Estimates, from a fitted model

For each compound: ML-estimated refractive index; ML-estimated volume modulus [GPa]
Gd0.3Mn0.7O2: 2.4 154
Y2CaCoO5: 2.0 139
Cd0.13Mn0.87Se: 2.5 51
ordered Ba0.25Ca0.75TiO3: 2.3 160
K2Ca2Se3O12: 1.6 35.6
CsMgF3: 1.5 44.4
Mg9CoAs7: 3.1 58
Cs9Ni6C8O24F5: 1.6 42.4
Sm3TaS3O4: 2.4 107
Mn3B1.84Fe0.16O6: 1.9 125
I4/mmm Li2Nd0.93Nb3Eu0.93O10: 2.2 133
BaLuInO4: 2.0 128
Cs5Ge2HN4: 2.1 23.6
LiSmSe2: 2.6 42.2
Rb2AgPS3.5Se0.5: 2.0 20.2
K2FeCr2O14H12: 1.7 28.2
Rb2NaSbF6: 1.5 29.9
Co0.392Mn0.588Fe0.01Sn0.97Eu0.04As2O6: 1.9 74
AlSrP3O10: 1.6 72
Fe0.21Co0.49Mg0.2Mn0.1O2H2: 1.8 64
Sm3La(SeO)3: 2.6 85
Ba0.3Cd0.7S: 2.4 49.8
K2NaTbF6: 1.4 39.8
ZrN2C2: 2.2 83
Nb0.59Ta0.41YO4: 2.1 169
Cs2Eu2S3O12: 1.7 39.5
LiK2P3H2O10: 1.5 30.8
KSi3BO8: 1.6 66
diamminenickel(II) chloride (Ni(NH3)2Cl2): 1.7 26.0
HfZnO3: 2.1 184
Ca1.03Mn0.84Mg0.115Fe0.006Co0.009C2O6: 1.7 97
SrMoClF7: 1.6 31.4